Properties predicted by machine learning for materials that may not exist.

formula, symmetry, method, remark, result
"interface of In₀.₃₇₅Ga₀.₆₂₅As₀.₅Sb₀.₅ with InAlAs (In content 68.75%), pseudomorphic on ZnTe(001)", -, ML-HSE06 with spin–orbit coupling, this method failed a lab check, CBO (In₀.₆₈₇₅Al₀.₃₁₂₅As − In₀.₃₇₅Ga₀.₆₂₅As₀.₅Sb₀.₅) 0.01 eV
As2 Bi2 Ca2 Si1 Zn2, "C2/c, #15", ML-r2SCAN+rVV10, -, electron band mass 0.250 m0
Hf1 N6 Ta2 Th1, "Pmc2₁, #26", ML-DFT (r2SCAN), without LO-TO splitting, highest phonon wavenumber at q = 0 (without LO–TO splitting) 822 cm⁻¹
Ag1 Tb1 Te2, "P4̄2₁m, #113", ML-r2SCAN+rVV10, -, incompressibility 48.8 GPa
Rh(001) bonded to B₂O₃(011̄1), -, ML-r2SCAN+rVV10, this method failed a lab check, interface separation energy 0.59 J/m2
Cr1 Rh5, "P6̄2m, #189", ML-DFT (r2SCAN), -, unscreened plasma frequency 4.90 eV
Cl16 Cs4 Nb3 O4 V1, "C2, #5", ML-hybrid DFT (HSE06), -, estimated E_gap 2.64 eV
crystalline Hf₃AlC₄ gate on a-ZrO₂, -, ML-DFT (r2SCAN), a learned potential made the glass, unrelaxed W_sep 3.82 J/m2